Estimated by a model fitted to DFT

polar orthorhombic HfO2, Mn_i defect and Si on the Hf sublattice on neighbouring sites
functional: ML-estimated HSE06
binding energy of the +1 complex: 1.4 eV